Surrogate-model predictions

Calculations on He_i migration in Ga2O3 (C2/m) (β-phase, q=0) with ML-r2SCAN meta-GGA yield a migration barrier of 0.58 eV.